Learned estimates of DFT results for real and hypothetical materials (not calculations)

## a-Si20.4La6.7Nb6.3O66.6
ML-r²SCAN with HSE06's shift results
remark: a learned potential made the glass; this method failed a lab check
predicted optical gap E_opt from Tauc extrapolation: 4.81 eV

## a-Zr26.3Ba6.5Al3.2O64
ML-r²SCAN with HSE06's shift results
remark: a learned potential made the glass; this method failed a lab check
predicted optical gap E_opt from Tauc extrapolation: 5.26 eV

## amorphous Al53Ni47 oxynitride with 29% N
ML-r²SCAN with HSE06's shift results
remark: a learned potential made the glass; this method failed a lab check
predicted optical gap E_opt from Tauc extrapolation: 3.61 eV

## a-Si19.4Hf8.7Y5.2Ca1.4O65.3
ML-r²SCAN with HSE06's shift results
remark: a learned potential made the glass; this method failed a lab check
predicted optical gap E_opt from Tauc extrapolation: 6.21 eV

## amorphous Hf41Al30Ta23Zr6 oxide
ML-r²SCAN with HSE06's shift results
remark: a learned potential made the glass; this method failed a lab check
predicted optical gap E_opt from Tauc extrapolation: 5.00 eV

## amorphous scandium-arsenic-tellurium (29 at.% Sc, 30 at.% As and 41 at.% Te)
ML-r²SCAN with HSE06's shift results
remark: a learned potential made the glass; this method failed a lab check
predicted optical gap E_opt from Tauc extrapolation: 1.25 eV

## a-Si26Ge5.4Al2.4O66.3
ML-r²SCAN with HSE06's shift results
remark: a learned potential made the glass; this method failed a lab check
predicted optical gap E_opt from Tauc extrapolation: 6.08 eV

## amorphous germanium-silicon-selenium (28 at.% Ge, 45 at.% Si and 27 at.% Se)
ML-r²SCAN with HSE06's shift results
remark: a learned potential made the glass; this method failed a lab check
predicted optical gap E_opt from Tauc extrapolation: 1.08 eV

## amorphous La57Ti37Si6 oxide
ML-r²SCAN with HSE06's shift results
remark: a learned potential made the glass; this method failed a lab check
predicted optical gap E_opt from Tauc extrapolation: 4.66 eV

## a-Ga13.3Sn8.3Mg7.9W6.5O64
ML-r²SCAN with HSE06's shift results
remark: a learned potential made the glass; this method failed a lab check
predicted optical gap E_opt from Tauc extrapolation: 3.94 eV

## a-Si23.7Al8.3Lu5.6O50.5N11.9
ML-r²SCAN with HSE06's shift results
remark: a learned potential made the glass; this method failed a lab check
predicted optical gap E_opt from Tauc extrapolation: 5.50 eV

## amorphous Si83Mg11Al6 oxide
ML-r²SCAN with HSE06's shift results
remark: a learned potential made the glass; this method failed a lab check
predicted optical gap E_opt from Tauc extrapolation: 6.97 eV